Na3InB6C12O30 [P21/m] by ML-r2SCAN => energy separation between the two lowest conduction bands 0.01 eV
strontium metavanadate [P-31m] by ML-r2SCAN => energy separation between the two lowest conduction bands 0.05 eV
C14H15N3S [P-1] by ML-r2SCAN+rVV10 => energy separation between the two lowest conduction bands 0.07 eV
BaAlSiO4F [P21/c] by ML-r2SCAN => energy separation between the two lowest conduction bands 1.03 eV